Estimates, from a fitted model

# ML-estimated electrical resistivity ρ [μΩ cm]; ML-estimated Debye temperature [K]; ML-estimated point of fusion [kelvin]; ML-estimated elastic modulus E [GPa]; ML-estimated volume per atom [Å³]
AlPdO2 is 4.54 560 2000 260 10.4
Pd0.94Cu0.06 is 11.6 280 1700 140 14.7
Mg3.7PtZn0.3Zr is 64 300 1200 100 19.8
BaCoNiAs2 is 63 260 1400 90 19.9
PrPd2Ga2C is 85 290 1500 130 16.2
YGaAg [Pnma] is 49.0 290 1400 120 21
ScRh0.08Pt0.92 is 20.6 270 2100 130 17.5
NbNi7 [Fm-3m] is 21.4 430 1600 240 11.6
LuAu2As2 [P4/nmm] is 92 190 1300 79 19.8
Ti5P3 is 177 480 2200 210 14.8
ZrPtSb is 209 240 1800 120 19.4
ScPd1.7Ni0.3Sn is 86 280 1700 110 17.1
Sr2ScInAg2 is 44.5 200 1000 48 28
GdPt3C is 131 230 1800 170 15.5
In2Mo3C [P4_132] is 90 300 1600 200 15.6
NbN0.99Ir0.01 is 35.9 420 2800 390 10.5
PrAl6Ge6 is 50 330 1000 90 21
TbAs0.05Bi0.95Pt [F-43m] is 147 210 1800 110 24
Si7Mo3 is 26.0 750 2200 400 13.4
Sc5Bi4O is 65 220 1900 90 23
CsRu2P2 is 92 260 1600 90 22
CaCo5 is 33.8 370 1500 140 14.0
Ru2As is 174 330 1600 200 14.1
SnAg2 is 13.7 190 780 62 19.4
Y3Co62B14 is 62 460 1500 230 10.8